Q: What does ML-r2SCAN+rVV10 give for PdMnTeO₆ in bilayer form (remark: this method failed a lab check)?
A: The work of separation is 0.449 J/m2.

Task: estimate the ML-r2SCAN result for the (022̄1) surface of rhombohedral La-Ni compound LaNi₃ (R3̄m, #166).
Answer: surface formation energy 1.40 J/m2

Task: estimate the ML-r2SCAN result for amorphous 54.9ZnO–22Al₂O₃–14.6WO₃–8.5MgO (mol%) (remark: a learned potential made the glass).
Answer: static relative permittivity 11.3

Task: estimate the ML-HSE06 + SOC result for the In₀.₆₈₇₅Al₀.₃₁₂₅P₀.₈₇₅Sb₀.₁₂₅/InGaAs (In fraction 0.75) heterojunction, coherently strained to (110)-oriented InP (remark: this method failed a lab check).
Answer: electron barrier from In₀.₆₈₇₅Al₀.₃₁₂₅P₀.₈₇₅Sb₀.₁₂₅ into In₀.₇₅Ga₀.₂₅As -0.64 eV

Q: What does ML-r2SCAN give for a neutral missing Pd atom (v_Pd) in tetragonal Mo-Cr-Pd compound MoCr₂Pd₉ (P4/mmm, #123) (Pd-rich)?
A: The defect formation enthalpy ΔHf is 1.48 eV.

Task: estimate the ML-r2SCANh result for orthorhombic YTaFeWO₈ (I2₁2₁2₁, #24).
Answer: estimated Eg 1.67 eV

Task: estimate the ML-r2SCAN result for a neutral missing Pt atom (v_Pt) in monoclinic Mn-Co-Pt compound MnCo₂Pt₈ (C2/m, #12) (Pt-rich).
Answer: defect formation enthalpy ΔHf 1.13 eV

Q: What does ML-r2SCAN+rVV10 with HSE06 band edges give for the cubic Co₃O₄(100)/hexagonal CdS(101̄0) heterojunction?
A: The hole barrier from Co₃O₄ into CdS is -0.38 eV.

Q: What does ML-r2SCAN give for rhombohedral V₂GaC (vanadium gallium carbide) (R3̄m, #166)?
A: The estimated Eg is 0.00 eV.

Q: What does ML-r2SCAN give for the (101) surface of Tm(SO3)Cl (Pnma) (from the bulk band edges) (remark: 4f levels left out)?
A: The ionization energy is 8.33 eV.

Task: estimate the ML-r2SCAN result for tetragonal Be₄PoTe₃ (I4̄2m, #121).
Answer: clamped-ion permittivity ε∞ computed with the r2SCAN functional 7.47

Task: estimate the ML-r2SCAN result for the (311) surface of cubic BeFe₇SiRu₇ (Fm3̄m, #225).
Answer: surface formation energy 2.76 J/m2